Machine-learning estimates, not calculations

Formula & System & Functional & Result \\
\hline
hafnon, HfSiO4 & nearest-neighbour configuration of the La-on-Hf substitution and the Co_i defect & ML-HSE06 & Fermi-level-dependent binding energy at the valence band's top 0.7 eV \\
zinc-blende GaAs & Sr_Ga substitutional defect in the first coordination shell of one Cl atom in place of a host As atom & estimated HSE06 & binding energy of the complex formed via Cl_As(+2) + Sr_Ga(-1) → Cl_As–Sr_Ga(+1) 1.4 eV \\